Calculated results with some random noise added

alpha-quartz GeO2 (P3121), Al on Ge's site next to interstitial H by approximate HSE06 hybrid DFT => binding energy (positive if bound) for neutral pair from neutral constituents 4.77 eV